Estimates for ideal, clean interfaces

Task: estimate the estimated r²SCAN+rVV10 result for cubic BaSnO3(100)/rhombohedral RbSmS2(0001).
Answer: interfacial work of separation 0.5 J/m²

Q: What does estimated r²SCAN+rVV10 give for face-centered cubic Pt(100)/tetragonal Zr3Te(101)?
A: The interfacial work of separation is 4.9 J/m².

Q: What does estimated r²SCAN+rVV10 give for CuAu-I-type MnPt(110)/antifluorite Na2Te(111) (remark: this method failed a lab check: work of separation)?
A: The interfacial work of separation is 0.7 J/m².

Task: estimate the estimated r²SCAN+rVV10 result for Pm-3m MgAu(100) on C2/m Sc2Si2O7(110) (remark: this method failed a lab check: work of separation).
Answer: interfacial work of separation 1.2 J/m²

Q: What does estimated r²SCAN+rVV10 give for cubic FeRh(110)/polar orthorhombic ZrO2(110) (remark: this method failed a lab check: work of separation)?
A: The interfacial work of separation is 1.8 J/m².

Task: estimate the estimated r²SCAN+rVV10 result for hexagonal Hf(10-11)/NaCl-type InTe(111).
Answer: interfacial work of separation 2.4 J/m²

Task: estimate the estimated r²SCAN+rVV10 result for tetragonal YPO4(110)/TiO2(110) (P4_2/mnm).
Answer: interfacial work of separation 0.3 J/m²

Q: What does estimated r²SCAN+rVV10 give for orthorhombic SrBi2Ta2O9(100)/spinel MgSc2S4(100)?
A: The interfacial work of separation is 1.5 J/m².

Q: What does estimated r²SCAN+rVV10 give for oP10-CrB4(100)/palmierite-type Ba3P2O8(01-15) (remark: this method failed a lab check: work of separation)?
A: The interfacial work of separation is 1.9 J/m².

Task: estimate the estimated r²SCAN+rVV10 result for D019 Ti3Al(10-10)/cubic Mg2Sn(111) (remark: this method failed a lab check: work of separation).
Answer: interfacial work of separation 2 J/m²

Task: estimate the estimated r²SCAN+rVV10 result for R-3m Ti5Al2C3(0001) on R-3 ZnTiO3(0001) (remark: this method failed a lab check: work of separation).
Answer: interfacial work of separation 3.3 J/m²

Q: What does estimated r²SCAN+rVV10 give for Pnma SrSnO3(010) on P4/nmm SmSF(001)?
A: The interfacial work of separation is 1.2 J/m².

Task: estimate the estimated r²SCAN+rVV10 result for cubic RhSi(111)/cubic Ge(111) (remark: this method failed a lab check: work of separation).
Answer: interfacial work of separation 2.8 J/m²

Q: What does estimated r²SCAN+rVV10 give for orthorhombic YGe3(010)/rhombohedral Sr2NI(11-20) (remark: this method failed a lab check: work of separation)?
A: The interfacial work of separation is 1.1 J/m².

Task: estimate the estimated r²SCAN+rVV10 result for cubic IrP3(100)/tetragonal BaCu2O2(001).
Answer: interfacial work of separation 1.7 J/m²

Task: estimate the estimated r²SCAN+rVV10 result for cubic Ca(110)/hexagonal Mg(0001).
Answer: interfacial work of separation 1.1 J/m²